Estimates, from a fitted model

-- ML-estimated C13 of Be2In6Ge7O25 is 169 GPa